These calculated values have been blurred a little, so none is exact

According to approximate HSE06, one Al atom in place of a host Hf atom as a nearest neighbour of Ta occupying one Hf site in monoclinic HfO2 (P21/c) has a binding energy (positive if they attract) (Al_Hf(-1) + Ta_Hf(-1) → Al_Hf–Ta_Hf(-2)) of 0.22 eV.
At the approximate HSE06 level, the B_Si-Cl_C pair in 4H-SiC (P63mc) shows a (+1/0) level measured from the valence band maximum of 2.44 eV.
At the approximate HSE06 level, one Zn atom in place of a host Sn atom immediately neighbouring Ga substituting for Sn in rutile SnO2 (remark: the host may rearrange around Ga_Sn–Zn_Sn(0); the host may rearrange around Ga_Sn–Zn_Sn(-1)) shows a 0/-1 level relative to the VBM of 1.34 eV.
According to approximate HSE06, interstitial W [+6] in TiO2 (P42/mnm) (rutile) has an energy barrier for diffusion (excluding formation) (within the (0 0 1) plane) of 1.19 eV.
According to approximate HSE06, a complex of substitutional Si on the As sublattice and an As vacancy in zinc-blende GaAs has a transition level below conduction band (0/-2) of -0.17 eV.
At the approximate HSE06 level, the nearest-neighbour pair of substitutional Mg on the In site and Zr at a site normally held by In in bixbyite In2O3 shows a neutral binding energy of 2.11 eV.
At the approximate HSE06 level, S on the P sublattice as a nearest neighbour of an extra H atom between lattice sites in zinc-blende InP (F-43m) shows a stabilization energy of the pair in S_P(+1) + H_i(-1) → S_P–H_i(0) of 0.2 eV.
At the approximate HSE06 level, C on Ga's site next to a vacancy of Ga in wurtzite GaN (P63mc) shows a charge-conserving binding energy for C_Ga(+1) + v_Ga(+1) → C_Ga–v_Ga(+2) of 0.71 eV.